Machine-learning estimates, not calculations

formula, space group, case, method, defect-pair binding energy for Si_O(+2) + v_Hf(-4) → Si_O–v_Hf(-2) [eV]
monoclinic HfO2, P21/c, Si on the O sublattice directly beside an empty Hf lattice site, ML-estimated HSE06, 5.12